Estimates from a network trained on simulations for possibly hypothetical materials (not calculations).

## TaC(100)/1L PdS₂ contact
ML-r2SCAN+rVV10 with HSE06 band edges results
remark: this method failed a lab check
n-type Schottky barrier height: 0.62 eV